Rough figures, taken from calculations and perturbed at random.

What does approximate hybrid DFT (HSE06) give for the transition level below conduction band (+1/-1) of the H interstitial in zinc-blende ZnSe? about 1.0 eV.
What does approximate hybrid DFT (HSE06) give for the transition level below conduction band (0/-1) of Ta on Hf's site in monoclinic HfO2 (P21/c)? about 0.04 eV.
If you need the transition level below conduction band (+1/0) for the Lu-Zr pair (Lu<sub>Hf</sub>–Zr<sub>Hf</sub>) in monoclinic HfO<sub>2</sub> (P2<sub>1</sub>/c), approximate hybrid DFT (HSE06) gives about 4.99 eV.
For O on C's site next to S on C's site in 4H-SiC (P63mc) (remark: O_C–S_C(+4) may not be converged), the transition level below conduction band (+4/+2) expected from approximate hybrid DFT (HSE06) is about 2.63 eV.
[approximate hybrid DFT (HSE06)] The transition level below conduction band (-1/-2) for the N-vacancy pair (N<sub>O</sub>–Va<sub>O</sub>) in hexagonal La<sub>2</sub>O<sub>3</sub> (P-3m1) (remark: a level of N_O–v_O may be missing) is about -0.03 eV.
Based on approximate hybrid DFT (HSE06), the transition level below conduction band (+4/+3) for the N-N pair (N<sub>O</sub>–N<sub>O</sub>) in corundum (Al<sub>2</sub>O<sub>3</sub>) (remark: N_O–N_O(+4) may not be converged; the host may rearrange around N_O–N_O(+3); the host may rearrange around N_O–N_O(+4)) is estimated at about 7.30 eV.
For the Cl-N pair (Cl<sub>O</sub>–N<sub>O</sub>) in β-Ga<sub>2</sub>O<sub>3</sub> (C2/m), approximate hybrid DFT (HSE06) gives the transition level below conduction band (+2/+1) as about 2.5 eV.
At the approximate hybrid DFT (HSE06) level, the transition level below conduction band (0/-2) for the F-vacancy pair (F<sub>O</sub>–Va<sub>Sn</sub>) in rutile SnO<sub>2</sub> (P4<sub>2</sub>/mnm) (remark: the host may rearrange around F_O–v_Sn(0); F_O–v_Sn can rearrange into a lower defect) is about 1.0 eV.
As for the Hf-H pair (Hf<sub>Y</sub>–H<sub>i</sub>) in bixbyite Y<sub>2</sub>O<sub>3</sub>, the transition level below conduction band (0/-1) with approximate hybrid DFT (HSE06) comes out at -0.07 eV.
Our approximate hybrid DFT (HSE06) estimate of the transition level below conduction band (-1/-2) for the O-vacancy pair (O<sub>N</sub>–Va<sub>N</sub>) in 2H-AlN is about 0.34 eV.
Approximate hybrid DFT (HSE06) | the Cl-vacancy pair (Cl<sub>O</sub>–Va<sub>Al</sub>) in alpha-Al<sub>2</sub>O<sub>3</sub> (remark: Cl_O–v_Al can rearrange into a lower defect) | transition level below conduction band (-1/-2) | about 5.9 eV
Evaluating the transition level below conduction band (-2/-3) for the Ca-vacancy pair (Ca<sub>Hf</sub>–Va<sub>O</sub>) in monoclinic HfO<sub>2</sub> (P2<sub>1</sub>/c) (remark: at or just beyond a band edge in HSE06) with approximate PBE0 gives about 0.14 eV.
In approximate hybrid DFT (HSE06), the transition level below conduction band (-2/-3) associated with the Ga-vacancy pair (Ga<sub>Hf</sub>–Va<sub>O</sub>) in HfZrO<sub>4</sub> (Pc, an ordered alloy) is 0.50 eV.
The approximate PBE0 result for the transition level below conduction band (+2/0) of the F-Zr pair (F<sub>O</sub>–Zr<sub>Ga</sub>) in beta-Ga<sub>2</sub>O<sub>3</sub> (remark: F_O–Zr_Ga(0) has rearranged away from the named sites; at or just beyond a band edge in HSE06) is 0.49 eV.
As for the Ge-Mg pair (Ge<sub>Si</sub>–Mg<sub>Si</sub>) in 4H-SiC, the transition level below conduction band (-1/-2) with approximate hybrid DFT (HSE06) comes out at 2.30 eV.
Our approximate hybrid DFT (HSE06) estimate of the transition level below conduction band (-1/-2) for the vacancy-vacancy pair (Va<sub>O</sub>–Va<sub>O</sub>) in baddeleyite-type HfO<sub>2</sub> is about 0.15 eV.
